Learned estimates of DFT results for possibly hypothetical materials.

Li6BiSb (R-3m); ML-r2SCAN; electron DOS effective mass 0.70 m_e
Li₄NbO₁₂Ta₃ (R3); ML-HSE06, of the electrons alone, at long wavelengths; refractive index (RI) 2.09
ZrO₂(110) (P2₁/c)/BeSe(111)A (F4̄3m); ML-r2SCAN+rVV10; interface dipole barrier -1.88 eV
CMo₂Sc (R3̄m); ML-PBEsol; magnetization M 0.000 μB/atom
Ca₂Ga₃Ir (R3̄m); ML-r2SCAN; imaginary part of the dielectric function at 633 nm 15.1
Ni₂O₆VZr (P2₁/c); ML-r2SCAN+U; hydrostatic bulk modulus 207 GPa
BiF₆MoPd₂ (R3); ML-r2SCAN shifted to the HSE06 gap with spin–orbit coupling; n at 589 nm 2.46
BaN₂O₁₂RaSi₆Sr (C2/m); ML-r2SCAN shifted to the HSE06 gap; ideal solar cell efficiency η (thickness L = 0.5 μm, direct absorption) 0.0 %
CaCo₄Sn₆ (I4̄2m); ML-r2SCAN; longitudinal wave velocity 4.83 km/s
CaCuO₂ (Pmmn); ML-r2SCAN; average LO phonon energy 53.9 meV
CuZnZr₂ (P4/mmm); ML-r2SCAN; r.m.s. Fermi speed 3.60 ×10⁵ m/s
As₄Bi₃Sb (Pm3̄m); ML-r2SCAN+rVV10; optical absorption per unit volume of a small spherical particle in water between 700 and 1350 nm 0.92 μm²/μm³
Ti₂AlN(0001) (P6₃/mmc)/MoP(101̄0) (P6̄m2); ML-r2SCAN+rVV10; Φ(Ti₂AlN) − Φ(MoP) -0.50 eV
Ca₆CoZn (I4/mmm); ML-r2SCAN; B/G 1.51
MgCaO2 (Cm); ML-r2SCAN; refractive index (RI) 1.78
Ga₂H₈KRb (R3̄); ML-r2SCAN shifted to the HSE06 gap; long-wavelength limit of the optical refractive index n_∞ 1.62
AsGe₂Mg₂P₃ (C2); ML-r2SCAN; r2SCAN gap without SOC 1.64 eV
C30H15SbN9 (P-42m); ML-r2SCAN+rVV10; SOC-corrected formation energy 0.10 eV per atom
Ca₃HfNb₄O₁₅ (Pc); ML-r2SCAN shifted to the HSE06 gap; Δn (long-wavelength limit) 0.070
AlHf₂Ni₂Sb (I4̄2d); ML-r2SCAN; absolute value of the hydrostatic piezoelectric modulus d_h 0.02 pC/N
MgMnRh₂ (P3̄m1); ML-r2SCAN; CIE 1976 lightness 79.1
AgBaLaS₃ (Cmcm); ML-r2SCAN+rVV10 and r2SCAN; wavenumber of the most intense infrared band 160 cm⁻¹
CaCrP₂Pd (I4̄m2); ML-r2SCAN; B/G 2.00
As₂P₄Pb₃Sb₈Te₄ (R3̄m); ML-r2SCAN+rVV10; universal elastic anisotropy index 1.42